Predictions of a model fitted to DFT for materials that may not exist

Formula  Space group  Method  Vibrational Helmholtz energy A_vib at 100 K [meV atom⁻¹]
monoclinic Ba2SrCuGa2F14  C2/c, No. 15  ML-r2SCAN  44.7
CeTi6Mn2Al6N8  Pnma  ML-r2SCAN  66.8
monoclinic BiPO4  P2_1/c, No. 14  ML-r2SCAN  79.8
rhombohedral Ba3MgIrO6  R-3c, No. 167  ML-r2SCAN  47.9